These calculated values have been blurred a little, so none is exact

Calculations on the (P_{N}–V_{Ga}) defect complex in hexagonal GaN with approximate HSE06 (remark: P_N–v_Ga can rearrange into a lower defect) yield a binding energy Eb (EF at midgap, energy cost of separating the pair) of 2.58 eV.

With approximate HSE06, we obtain for O on N's site next to Zr on Al's site in wurtzite AlN in P63mc a binding energy Eb ((O_{N}–Zr_{Al})[+] formed from O_{N}[+] + Zr_{Al}[0], energy cost of separating the pair) of 0.55 eV.

With approximate HSE06, we obtain for the (Hf_{In}–V_{Ga}) defect complex in InGaZnO4 in P2/m (ordered alloy phase) (remark: Hf_In–v_Ga(+3) can rearrange into a lower defect; the host may rearrange around Hf_In–v_Ga(+3); Hf_In–v_Ga can rearrange into a lower defect; the host may rearrange around v_Ga(0); v_Ga can rearrange into a lower defect) a binding energy Eb ((Hf_{In}–V_{Ga})[3+] formed from Hf_{In}[+] + V_{Ga}[0] + 2 h⁺, energy cost of separating the pair) of 1.69 eV.

Calculations on Al on B's site next to Be on B's site in h-BN in P63/mmc with approximate HSE06 yield a binding energy Eb (neutral pair from neutral constituents, energy cost of separating the pair) of 0.38 eV.